ML estimates for materials that may not exist (not simulated directly):

Hf(0001)/YF<sub>3</sub>(111) stack / ML-r²SCAN+rVV10 (remark: this method failed a lab check) / work of separation: 1.21 J/m²
NiPtO3 (R-3) / ML-r²SCAN / electronic permittivity: 7.56
melt-quenched amorphous SiO<sub>2</sub>-ZrO<sub>2</sub>-PbO (molar ratio 45:35:20) / ML-r²SCAN+rVV10 (remark: a learned potential made the glass) / density: 4.61 g/cm³
film of Ru<sub>2</sub>B<sub>3</sub> on 3C-SiC(001) / ML-r²SCAN / interface energy: 1.59 J/m²
Sb<sub>2</sub>Te<sub>3</sub> monolayer/Ag(100) / ML-r²SCAN+rVV10 with HSE06 band edges (remark: this method failed a lab check) / electron barrier: -0.30 eV
film of WN on GaN(10-10) / ML-r²SCAN with HSE06 band edges (remark: this method failed a lab check) / electron barrier: 0.70 eV
Co1 In4 (Im-3m) / ML-r²SCAN / plasma frequency: 4.13 eV
Ag1 Ca2 (Pnma), (1 1 2) surface / ML-r²SCAN / work function: 2.94 eV